Surrogate-model predictions

A K atom occupying an Al site next to an extra, interstitial Fe atom in α-Al2O3 in R-3c was studied in ML-estimated HSE06, where its neutral-state association energy equals 7.06 eV.
The N_O substitutional defect and a single K interstitial on neighbouring sites in anatase (TiO2) was studied in ML-predicted HSE06 (remark: shallow levels aren't counted), where its +6/0 level relative to the VBM equals 2.05 eV.
Within ML-HSE06, C on O's site next to N on O's site in rutile GeO2 in P42/mnm is found to have an energy lowering upon pairing, C_O(+1) + N_O(0) → C_O–N_O(+1) of 2.55 eV.
The nearest-neighbour pair of Lu on the In sublattice and one Y atom in place of a host In atom in bixbyite In2O3 was studied in surrogate HSE06, where its neutral binding energy equals 0.01 eV.